# Machine-learning estimates for known or invented materials (not first-principles results)

Calculations on the interface between WN and 6H-SiC(0001) with ML-r²SCAN yield an interfacial energy γ of -0.65 J m⁻².
Calculations on Cu2As on Si(111) with ML-r²SCAN yield an interfacial energy γ of 0.27 J m⁻².
Calculations on the interface between ErAs and c-BN(110) with ML-r²SCAN yield an interfacial energy γ of 3.25 J m⁻².
Calculations on the interface between TiP and N-terminated diamond(110) with ML-r²SCAN yield an interfacial energy γ of 4.94 J m⁻².